Learned estimates of DFT results:

At the ML-DFT (r2SCAN) level, Sr2Mg3Hg2S7 (P-1) shows an electronic dielectric permittivity ε_el (r2SCAN meta-GGA) of 5.14.